Machine-learning estimates, not calculations

crystal & symmetry & system & theory & pair binding energy at total charge +3 [eV] \\
\hline
HfZrO4 & Pc & Fe on the Zr sublattice in the first coordination shell of S on the O sublattice, an ordered alloy & ML-predicted HSE06 & 2.02 \\